Approximate values from a learned model.

[ML-r²SCAN+rVV10] orthorhombic PdF₄ (100)/trigonal TiSe₂ (0001) interface (remark: this method failed a lab check): work per unit area to separate the interface into two free surfaces = 0.60 J/m^2
[ML-r²SCAN+rVV10] amorphous In–Sn–Ge–W–O (11.3 at.% In, 9.3 at.% Sn, 6.6 at.% Ge, 6 at.% W and 66.8 at.% O) (remark: a learned potential made the glass): ρ = 6.26 g/cm3
[ML-r²SCAN] YRh deposited on CdS (0001̄): interfacial energy = -1.24 J/m^2
[ML-r²SCAN+rVV10] zinc germanium phosphide (ZnGeP₂) (space group No. 122), (110) face: E_vac − E_VBM = 5.56 eV
[ML-r²SCAN] zincospiroffite (Zn₂Te₃O₈): effective mass of holes = 4.5 m_0
[ML-HSE06] Ca₂Fe₂Se₂S₃ (space group No. 1): predicted energy gap = 1.70 eV
[ML-r²SCAN with HSE06's shift] amorphous Sn55Al39In6 oxide (remark: a learned potential made the glass; this method failed a lab check): predicted E_g (Tauc) = 2.88 eV
[ML-r²SCAN+rVV10] amorphous SiSbSe (atomic ratio Si:Sb:Se = 11:22:67) (remark: a learned potential made the glass): formation energy = -0.23 eV/atom
[ML-HSE06] Y₄Rb₆MgS₁₀ (space group No. 2): predicted energy gap = 3.36 eV
[ML-r²SCAN] Sr2TiSiN4 (space group Pca21): E_f = -1.46 eV/atom
[ML-HSE06+SOC] In₀.₁₂₅Al₀.₁₈₇₅Ga₀.₆₈₇₅As₀.₅₆₂₅P₀.₄₃₇₅/GaAs₀.₃₇₅P₀.₆₂₅, strained to In₀.₂₅Ga₀.₇₅As (001) (remark: this method failed a lab check): CBM of GaAs₀.₃₇₅P₀.₆₂₅ relative to In₀.₁₂₅Al₀.₁₈₇₅Ga₀.₆₈₇₅As₀.₅₆₂₅P₀.₄₃₇₅ = -0.07 eV
[ML-r²SCAN+rVV10] Zr₃Te₄S₂ (112̄0) (space group No. 156): vacuum work function = 4.93 eV